Predictions of a model fitted to DFT (not simulated directly):

Q: What does ML-r2SCAN+rVV10 give for C16H14N6O (P-1, triclinic)?
A: The electron effective mass is 7 m_0.

Task: estimate the ML-DFT-r2SCAN result for Na5(PO4)F2 (Amm2, orthorhombic).
Answer: electron effective mass 0.6 m_0

Q: What does ML-DFT-r2SCAN give for Ag2SeO4 (Fddd)?
A: The electron effective mass is 0.4 m_0.

Q: What does ML-DFT-r2SCAN give for LiAc2AgO4 (P-1, triclinic)?
A: The electron effective mass is 0.8 m_0.

Q: What does ML-DFT-r2SCAN give for Li6Pb2O7 (P-1, triclinic)?
A: The electron effective mass is 0.5 m_0.

Q: What does ML-r2SCAN+rVV10 give for Sr2AlSn2BSe8 (P2, monoclinic)?
A: The electron effective mass is 0.7 m_0.

Q: What does ML-r2SCAN+rVV10 give for SrAl4S7 (Pmn21)?
A: The electron effective mass is 0.6 m_0.

Task: estimate the ML-DFT-r2SCAN result for Hg5Zn7S12 (P63/m, hexagonal).
Answer: electron effective mass 0.16 m_0

Q: What does ML-DFT-r2SCAN give for BiPtSbO6 (P1)?
A: The electron effective mass is 0.9 m_0.

Task: estimate the ML-r2SCAN+rVV10 result for C16H15N3O6 (P1).
Answer: electron effective mass 9 m_0

Q: What does ML-r2SCAN+rVV10 give for Sn5(AlF4)F9 (P21/c)?
A: The electron effective mass is 1.4 m_0.

Task: estimate the ML-r2SCAN+rVV10 result for Lu3SbO7 (Cmcm).
Answer: electron effective mass 0.5 m_0

Q: What does ML-r2SCAN+rVV10 give for Ba5Si2P6 (Pbam, orthorhombic)?
A: The electron effective mass is 0.4 m_0.

Task: estimate the ML-r2SCAN+rVV10 result for YInSSe (P3, trigonal).
Answer: electron effective mass 0.6 m_0

Task: estimate the ML-r2SCAN+rVV10 result for Mg2ZnFe3Se6 (I4122, tetragonal).
Answer: electron effective mass 4 m_0

Q: What does ML-r2SCAN+rVV10 give for CsTaH2Cl8 (P-1, triclinic)?
A: The electron effective mass is 5 m_0.